Surrogate-model predictions

At the ML-r2SCAN+rVV10 level, Ni(100) deposited on ferroelectric orthorhombic HfO<sub>2</sub>(110) (remark: this method failed a lab check: work of separation) shows a work of separation W<sub>sep</sub> of 2.2 J/m².

According to ML-r2SCAN+rVV10, Sr<sub>2</sub>Nb<sub>5</sub>O<sub>9</sub>(001) deposited on Rh(100) has a work of separation W<sub>sep</sub> of 2.2 J/m².

At the ML-r2SCAN+rVV10 level, P63/mmc Os(10-11) on Fm-3m Cu(110) shows a work of separation W<sub>sep</sub> of 4.1 J/m².

According to ML-r2SCAN+rVV10, P-6m2 MoC(11-20) on R-3m GeSb2Te4(0001) (remark: this method failed a lab check: work of separation) has a work of separation W<sub>sep</sub> of 1.2 J/m².